Predictions of a model fitted to DFT for known or invented materials (not first-principles results)

ML-r2SCAN with HSE06's shift run on amorphous Se64Zr36 (remark: a learned potential made the glass; this method failed a lab check) finished: predicted optical band gap Eg from the Tauc plot = 2.10 eV
ML-r2SCAN+rVV10 run on Ba5Pt9As7 (P-6) finished: predicted E_gap = 0.00 eV
ML-r2SCAN run on V4PtAu5O2 (P-6m2) finished: ΔHf = -0.80 eV atom⁻¹
ML-r2SCAN run on Ru (P63/mmc), dilute Pd solute finished: solution energy relative to the elemental solute = 0.72 eV
ML-r2SCAN+rVV10 run on Ni(100)/1L WSSe (S side down) junction finished: work of adhesion W_adh for rigid separation = 1.52 J m⁻²
ML-r2SCAN+rVV10 run on R-3m Sr3P2O8(01-12) on P-3m1 SrMg2Sb2(0001) (remark: this method failed a lab check) finished: ideal work of separation = 0.77 J m⁻²
ML-r2SCAN+rVV10 run on Hf(0001)/1L PtS2 junction finished: work of adhesion W_adh for rigid separation = 4.92 J m⁻²
ML-r2SCAN, from the Fermi surface run on LaMgCu4 (F-43m) finished: average plasma frequency = 4.20 eV
ML-r2SCAN run on Ir (Fm-3m), dilute Pd solute finished: solution energy relative to the elemental solute = 0.63 eV
ML-r2SCAN run on BiMgSbTeO8 (C2), (100) surface finished: VBM depth below vacuum = 6.36 eV
ML-r2SCAN0 run on ordered Sn0.75Si0.25O2 (Immm) finished: predicted E_gap = 4.53 eV
ML-r2SCAN+rVV10 with HSE06 band edges run on Ir(001) on orthorhombic perovskite-structured LaInO3(100) finished: Ec − EF at the interface = 1.76 eV
ML-r2SCAN run on ScMgRhPt (F-43m) finished: bulk modulus B = 143 GPa
ML-r2SCAN+rVV10 with HSE06 band edges run on Mg(10-10) deposited on TaBO4(110) (remark: this method failed a lab check) finished: Ec − EF at the interface = 0.72 eV
ML-r2SCAN run on Ca2GaF7 (Pnma) finished: effective mass of electrons = 0.63 mₑ
ML-r2SCAN run on Cu2ZnSiTe2S2 (P1) finished: electronic contribution to the dielectric constant from r2SCAN = 8.7